{"formula": "amorphous Ho2Be2O5 on 4H-SiC", "xc": "ML-r2SCAN with hybrid band edges", "remark": "a learned potential made the glass; this method failed a lab check; 4f levels left out", "electron barrier [eV]": 0.73}
{"formula": "In3Li14Sr6As5O22", "sg": "P2_1", "xc": "ML-optB86b-vdW", "predicted band gap [eV]": 1.08}
{"formula": "AlMoGe", "sg": "P3_212", "xc": "ML-r2SCAN", "phonon-limited resistivity at 300 K [μΩ cm]": 61}
{"formula": "Ca2SrBa2Ge2N6(11-1) surface", "sg": "C2/c", "xc": "ML-r2SCAN", "ionization energy [eV]": 2.36}
{"formula": "junction between β-Al0.5In0.25Ga1.25O3 and β-Al1.25In0.25Ga0.5O3, (010) orientation, at the in-plane lattice constant of β-AlGaO3", "xc": "an ML model of a dielectric-dependent hybrid + spin-orbit coupling", "remark": "this method failed a lab check", "electron barrier from the first layer into the second [eV]": 0.55}
{"formula": "K4FeTe3", "sg": "I-4m2", "xc": "ML-r2SCAN", "predicted band gap [eV]": 1.04}
{"formula": "amorphous Zr56Te23Al21 oxide", "xc": "ML-r2SCAN with HSE06's shift", "remark": "a learned potential made the glass; this method failed a lab check", "predicted Tauc gap [eV]": 4.27}
{"formula": "amorphous cobalt-niobium-phosphorus (66 at.% Co, 19 at.% Nb and 15 at.% P)", "xc": "ML-r2SCAN", "remark": "a learned potential made the glass; the modulus is about 15% above a fully relaxed glass's", "Young's modulus [GPa]": 171}
{"formula": "ordered Ge0.5Sn0.5", "sg": "R-3m", "xc": "ML-r2SCAN", "shear modulus [GPa]": 35.4}
{"formula": "cubic ScPt3(100) contact to tetragonal Ga2Te5(101)", "xc": "ML-r2SCAN+rVV10 with HSE06 band edges", "remark": "this method failed a lab check", "electron barrier [eV]": 0.86}
{"formula": "AgO2", "sg": "Immm", "xc": "ML-r2SCAN", "phonon-limited resistivity at 300 K [μΩ cm]": 31.2}
{"formula": "Zn(0001) on C-ended MoC(0001) (tungsten carbide structure)", "xc": "ML-r2SCAN+rVV10", "remark": "this method failed a lab check", "work of separation [J/m²]": 2.71}
{"formula": "TlTi6O4N4", "sg": "Cmcm", "xc": "ML-r2SCAN", "predicted band gap [eV]": 0.00}
{"formula": "W2InCuO8", "sg": "C2/c", "xc": "ML-r2SCAN", "mean electron effective mass [m_e]": 1.91}
{"formula": "La3Ti4SbMoSe6", "sg": "Cmcm", "xc": "ML-r2SCAN", "plasma frequency [eV]": 1.83}
{"formula": "CuGeZrTeSb2", "sg": "Cmcm", "xc": "ML-HSE06", "predicted band gap [eV]": 0.00}